Estimated by a model fitted to DFT

ML-r2SCAN+rVV10 predicts that Pnma Sr2Ge(001) on R3m KBrO3(11-20) has a work of separation of 1.08 J/m². ML-r2SCAN+rVV10 gives P6_3/mmc WSe2(0001) deposited on I4/mmm Ca4Bi2O(001) a work of separation of 0.39 J/m². ML-r2SCAN+rVV10 predicts that P-62m Pt2Ge(10-10) deposited on C2/c Cu6Sn5(001) has a work of separation of 2.62 J/m². ML-r2SCAN+rVV10 predicts that Pm-3m CoGa(110) deposited on P6_222 TaGe2(10-10) has a work of separation of 2.92 J/m². ML-r2SCAN+rVV10 predicts that Al(111) on HfO2(110) (polar orthorhombic hafnia structure) (remark: this method failed a lab check: a work of adhesion's change between two substrates) has a work of separation of 1.38 J/m². ML-r2SCAN+rVV10 predicts that C2 Ni5Ge3(100) deposited on Pm-3m TlBr(110) (remark: this method failed a lab check: work of separation) has a work of separation of 1 J/m². ML-r2SCAN+rVV10 gives I4/mcm Ta2B(101) deposited on I4/mmm Y2BiO2(103) a work of separation of 2.39 J/m². ML-r2SCAN+rVV10 gives Pm-3m ScRh3(110) deposited on Fm-3m HfC(100) a work of separation of 3.18 J/m². ML-r2SCAN+rVV10 predicts that Cu(001)/cubic perovskite-structured SrMoO3(110) (remark: this method has passed no lab check, and failed one on pairs that react) has a work of separation of 1.46 J/m². ML-r2SCAN+rVV10 predicts that P63mc ZnO(0001)A on P63/mmc InGaO3(0001) has a work of separation of 1.86 J/m². ML-r2SCAN+rVV10 predicts that P4_2/mnm MgTa2O6(100) deposited on R3m GeTe(11-20) has a work of separation of 0.31 J/m². ML-r2SCAN+rVV10 gives P6/mmm VB2(10-12) deposited on Fm-3m Ag(100) a work of separation of 2.76 J/m². ML-r2SCAN+rVV10 gives Pm-3m HoMg(100) deposited on I4/mcm W2B(001) a work of separation of 3.89 J/m². ML-r2SCAN+rVV10 gives P6_222 NbGe2(10-10) deposited on Pnma SrGd2O4(001) (remark: this method failed a lab check: work of separation) a work of separation of 1.59 J/m². ML-r2SCAN+rVV10 predicts that Fd-3m Ge(110) deposited on C2/m Gd3BiO3(100) has a work of separation of 1.24 J/m². ML-r2SCAN+rVV10 gives Na(110)/WC-terminated ζ-Fe2N-structured W2C(110) (remark: this method has passed no lab check, and failed one on pairs that react) a work of separation of 1.52 J/m². ML-r2SCAN+rVV10 gives Pnma Sr2Si(001) on R-3c Ga2O3(01-12) a work of separation of 1.53 J/m². ML-r2SCAN+rVV10 predicts that Au(111) on B-ended Mo2B(001) (CuAl2 structure) (remark: this method has passed no lab check, and failed one on pairs that react) has a work of separation of 2.79 J/m². ML-r2SCAN+rVV10 predicts that Pm-3m TiRu(100) on Fd-3m ZnRh2O4(100) (remark: this method failed a lab check: work of separation) has a work of separation of 5.87 J/m². ML-r2SCAN+rVV10 gives P4_2/mnm TiO2(110) deposited on F-43m TbNiSb(110) a work of separation of 1.7 J/m². ML-r2SCAN+rVV10 gives Pm-3m NdCd(100) deposited on Im-3m Na(110) a work of separation of 0.85 J/m². ML-r2SCAN+rVV10 predicts that Cmcm TiSi2(001) deposited on P6_3/mmc CrSb(10-10) has a work of separation of 1.78 J/m². ML-r2SCAN+rVV10 gives P6_3/mmc Co(10-11) deposited on Fm-3m DyH2(110) a work of separation of 2.24 J/m². ML-r2SCAN+rVV10 gives Fm-3m Co(111) deposited on Pnnm CaCl2(010) (remark: this method failed a lab check: work of separation) a work of separation of 0.71 J/m². ML-r2SCAN+rVV10 predicts that P63/mmc V2GaC(0001) on Fm-3m YB12(111) has a work of separation of 7.67 J/m². ML-r2SCAN+rVV10 gives Cmcm InBr(010) deposited on P-42_1m AgYTe2(001) a work of separation of 0.35 J/m². ML-r2SCAN+rVV10 gives I-42d MgGeP2(001) deposited on Pa-3 PtAs2(110) a work of separation of 1.74 J/m². ML-r2SCAN+rVV10 predicts that P2_13 RhSi(111) deposited on P-3m1 SnSe2(0001) (remark: this method failed a lab check: work of separation) has a work of separation of 1.6 J/m². ML-r2SCAN+rVV10 gives P4/mmm TiAlN2(001) [rock salt (100)] deposited on Pnma LaYO3(001) (remark: this method failed a lab check: work of separation) a work of separation of 2.04 J/m². ML-r2SCAN+rVV10 predicts that P6_222 CrSi2(10-10) deposited on Pnnm OsSb2(110) has a work of separation of 2.61 J/m². ML-r2SCAN+rVV10 gives Pm-3m RbHgF3(110) deposited on F-43m GaN(110) a work of separation of 2.23 J/m². ML-r2SCAN+rVV10 gives P-6m2 WC(11-20) on P-3c1 Mg4Ta2O9(0001) (remark: this method failed a lab check: work of separation) a work of separation of 1.51 J/m².